Surrogate-model predictions

{"compound": "Nb(100) [Im3̄m]/LaLuO₃(001) [Pnma] stack", "method": "surrogate r2SCAN+rVV10", "remark": "this method failed a lab check: work of separation", "work of separation (WoS) [J m-2]": 2.29}
{"compound": "Nb₃S₄(101̄0) [P6₃/m]/Th₃Sb₄(110) [I4̄3d] stack", "method": "surrogate r2SCAN+rVV10", "remark": "this method failed a lab check: work of separation", "work of separation (WoS) [J m-2]": 1.49}
{"compound": "SrZrO₃(010) [Pnma]/AlGaAs₂(100) [P4̄m2] [zincblende (110)] stack", "method": "surrogate r2SCAN+rVV10", "work of separation (WoS) [J m-2]": 1.27}
{"compound": "Ru(101̄1) [P6₃/mmc]/Mo₅Ge₃(110) [I4/mcm] stack", "method": "surrogate r2SCAN+rVV10", "work of separation (WoS) [J m-2]": 5.22}